{"compound": "amorphous zinc germanium strontium oxide (Ge/(Zn+Ge+Sr) = 0.41, Sr/(Zn+Ge+Sr) = 0.13)", "method": "ML-r2SCAN+rVV10", "remark": "a learned potential made the glass", "Young's modulus [GPa]": 73}
{"compound": "Li3Mo2HfO6", "space_group": "P-1", "method": "ML-DFT-HSE06", "predicted band gap [eV]": 2.37}
{"compound": "BaTl2O5", "space_group": "Cmcm", "method": "ML-DFT-r2SCAN", "plasma frequency [eV]": 1.57}
{"compound": "MgPd(110) (Pm-3m)/La₂O₂Te(101) (I4/mmm)", "method": "ML-r2SCAN+rVV10 with HSE06 band edges", "remark": "this method failed a lab check", "electron barrier [eV]": 1.53}